HgCdO2(100) on hexagonal CdTe(11-20) | ML-r2SCAN+rVV10 with HSE06 band edges | Ev(film) - Ev(substrate): -1.14 eV
orthorhombic SrTiGa4 (space group Pmma), (021)-oriented surface | ML-DFT (r2SCAN) | workfunction: 3.70 eV
Sr0.5Ca0.5Hf0.5Sn0.5O3/LaGa0.25Sc0.75O3 on NaTaO3(001) | an ML model of a dielectric-dependent hybrid + spin-orbit coupling (remark: this method failed a lab check) | Ec(second layer) - Ec(first layer): 0.21 eV
BeAl2O4(101) (olivine structure) with a Cu3Au(111) overlayer | ML-r2SCAN+rVV10 (remark: this method failed a lab check) | ideal work of separation: 1.07 J/m2
monoclinic Al2Cd2Ga2GeS6 (space group C2) | ML-DFT (r2SCAN) (remark: without LO-TO splitting) | top zone-centre optical mode: 433 cm⁻¹
trigonal Al4Si3N8 (space group P3m1) | ML-DFT (r2SCAN) | static dielectric constant κ: 8.3
amorphous titanium niobium gallium oxide (Nb/(Ti+Nb+Ga) = 0.32, Ga/(Ti+Nb+Ga) = 0.06) | ML-r2SCAN+rVV10 (remark: a learned potential made the glass) | mass density: 4.22 g/cm3
TiGe2(010) on top of Ir3Si(101) | ML-r2SCAN+rVV10 (remark: this method failed a lab check) | ideal work of separation: 3.88 J/m2
Nb2Se3/Si(110) metal-semiconductor junction | ML-r2SCAN with HSE06 band edges (remark: this method failed a lab check) | n-type barrier height: 0.39 eV
AlTaO4 (space group Pbcn), interstitial H | ML-DD-RSH-CAM (remark: further charges may be stable) | (0/+1) CTL above the VBM: 5.37 eV
orthorhombic Rb2CuP (space group Cmcm) | ML-DFT (r2SCAN) | incompressibility: 22.7 GPa
tetragonal Ti11Sn2Bi3Sb6 (space group I41/a) | ML-DFT (r2SCAN) | average linear thermal expansion coefficient at room temperature: 10.6 ppm/°C
PbSe(100) on top of Ag3PS4(100), lattice match 2 | ML-r2SCAN+rVV10 (remark: this method failed a lab check) | ideal work of separation: 0.48 J/m2
amorphous Hf58Zr21Al14Ge7 oxide | ML-r2SCAN with HSE06's shift (remark: a learned potential made the glass; this method failed a lab check) | estimated Tauc gap: 5.34 eV
tetragonal NdZn11 (space group I41/amd) | ML-DFT (r2SCAN) | incompressibility: 95 GPa
monoclinic ThCoO3 (space group C2/c) | ML-r2SCAN+U | effective hole mass: 4.3 mₑ
amorphous Hf48Si30Ta22 oxide | ML-r2SCAN+rVV10 (remark: a learned potential made the glass) | modulus of elasticity in tension: 99 GPa
Na/GaN(0001) metal-semiconductor junction | ML-DFT (r2SCAN) | areal energy density of the interface: 1.35 J/m2
FePt(101)/tetragonal GeO2(110) | ML-r2SCAN+rVV10 with HSE06 band edges (remark: this method failed a lab check) | n-type barrier height: 0.70 eV
VSe2/1L TiS3 junction | ML-r2SCAN+rVV10 | ideal work of separation (unrelaxed): 0.31 J/m2
MgAg(111)/KTbS2(0001) | ML-r2SCAN+rVV10 with HSE06 band edges (remark: this method failed a lab check; 4f levels left out) | n-type barrier height: 2.83 eV
Sr6Ca3Ga9Ag20Au (space group Cmmm) | ML-DFT (r2SCAN) | ΔEf: -0.31 eV per atom
triclinic Ti8V6Si4Sn3O45 (space group P1) | ML-r2SCAN+U | ΔEf: -2.75 eV per atom
orthorhombic Hf3Rh4P4 (space group Immm) | ML-DFT (r2SCAN) | ΔEf: -1.11 eV per atom
Y3Si on amorphous HfSiO4 | ML-DFT (r2SCAN) (remark: a learned potential made the glass) | work of separation W_sep without relaxation: 3.04 J/m2
tetragonal ordered AlAs0.5Sb0.5 (space group I-42d), (110)-oriented surface, from the bulk band edges | ML-hybrid DFT (HSE06) | ionisation energy: 5.35 eV
Ag(111)/1L GaSe junction | ML-r2SCAN+rVV10 with HSE06 band edges (remark: this method failed a lab check) | n-type barrier height: 0.59 eV
monoclinic Ca2La5Ga9 (space group C2/m), (11-2)-oriented surface | ML-DFT (r2SCAN) | workfunction: 3.27 eV
Ca5Pd2Bi5 (space group C2/m) | ML-r2SCAN+rVV10 | unscreened plasma frequency: 2.58 eV
Li2Ga2Si3O10·3H2O (space group Cc) | ML-DFT (r2SCAN) | incompressibility: 47.3 GPa
Sn (space group I41/amd), dilute Au solute | ML-DFT (r2SCAN) | enthalpy of solution from the pure element: 0.14 eV
monoclinic C6H5N3 (space group P21/c) | ML-DD-r2SCANH with spin-orbit coupling | estimated band-gap energy: 5.47 eV